Machine-learning estimates, not calculations

Crystal	Space group	Case	Theory	Remark	Position of the +3/+2 level above the VBM [eV]
monoclinic HfO2	P21/c	first-neighbour pair formed by one Cu atom in an interstitial position and substitutional Nb on the Hf site	ML-HSE06	shallow levels aren't counted	2.08